Learned estimates of DFT results for known or invented materials.

crystal & space group & system & theory & electron work function [eV] \\
\hline
IrV5Te12 & Cm & (110) surface & ML-r²SCAN & 4.98 \\
ScB6 & Pm-3m & (100) surface & ML-r²SCAN & 4.42 \\
Ta$_{4}$Cu & C2/m, no. 12 & (22$\bar{3}$)-oriented surface & ML-r²SCAN & 4.65 \\
Ni6Zn2Ge & P-1 & (1-11) surface & ML-PBEsol & 4.96 \\
CaEr$_{2}$Si$_{2}$ & P4/mbm, no. 127 & (310)-oriented surface & ML-r²SCAN & 3.26 \\
MgAgZn & Cmcm, no. 63 & (010)-oriented surface & ML-r²SCAN & 4.13 \\
KPtGa$_{2}$ & P2$_{1}$/c, no. 14 & (001)-oriented surface & ML-r²SCAN & 2.93 \\
MoIn & P213 & (111) surface & ML-r²SCAN & 4.28 \\
CaTiB$_{4}$ & P6/mmm, no. 191 & (0001)-oriented surface & ML-r²SCAN & 3.14 \\
HfMg$_{5}$N$_{3}$ & Cmmm, no. 65 & (100)-oriented surface & ML-r²SCAN & 3.33 \\
BaFeSi & P4/nmm, no. 129 & (001)-oriented surface & ML-r²SCAN & 2.17 \\
Fe$_{3}$Co$_{7}$ & P4/mmm, no. 123 & (113)-oriented surface & ML-r2SCAN+rVV10 & 4.69 \\